ML estimates for known or invented materials (not calculations)

| compound | symmetry | functional | νd |
|---|---|---|---|
| C13H15NO2 | No. 2 | ML-r2SCAN+rVV10 shifted to the HSE06 gap | 22 |
| RbCrSn2Br8 | No. 2 | ML-r2SCAN+U+rVV10 shifted to the HSE06 gap | 10 |